| compound | space group | case | method | remark | result |
|---|---|---|---|---|---|
| orthorhombic GaNaCl2F2 | Cmcm | H_i, under the most favorable growth conditions for the defect | ML-r2SCAN with HSE06 band edges | further charges may be stable | formation energy for EF in the middle of the band gap 1.20 eV |
| cubic Ag3Sc3Te4S2 | Fd-3m | temperature: 300 | ML-DFT-r2SCAN | - | isotopically pure average lattice thermal conductivity at 300 K (r2SCAN, BTE) 0.64 W/m·K |
| glassy Hf26P74 | - | - | ML-DFT-r2SCAN | a learned potential made the glass; the modulus is about 15% above a fully relaxed glass's | elastic modulus 89 GPa |
| trigonal Ga38As33 | P31m | - | ML-DFT-HSE06 | - | predicted band gap 0.00 eV |